These calculated values have been blurred a little, so none is exact

beta-Si3N4, (Si(N)–Ti(Si)) defect complex | approximate HSE06 | association energy for EF = Ev + Eg/2 (> 0 is attractive): 1.17 eV
cubic diamond (C), (Ge(C)–O(C)) defect complex | approximate HSE06 | association energy for (Ge(C)–O(C))^{-2} formed from Ge(C)^{0} + O(C)^{-2} (> 0 is attractive): 3.85 eV